Machine-learning estimates for materials that may not exist (not first-principles results)

ML-HSE06 predicts that RuC4O4H6 (P-1) has an electronic permittivity of 2.9.
ML-r²SCAN+U and HSE06 gives MnAlCrO4 spinel (Imma) an electronic permittivity of 3.8.
ML-r2SCAN gives La2SrZrO6 (P21/c) an electronic permittivity of 4.2.
ML-HSE06 predicts that K3MoF6 (Fm-3m) has an electronic permittivity of 2.0.
ML-r2SCAN predicts that ThSnI6 (P-31c) has an electronic permittivity by r2SCAN of 5.5.
ML-HSE06 predicts that KCdCrF6 (P-1) has an electronic permittivity of 2.2.
ML-r2SCAN gives Ba6Te3SeS18 (P21) an electronic permittivity of 6.3.
ML-HSE06 gives Sr10CdSe2S9 (P-1) an electronic permittivity of 4.5.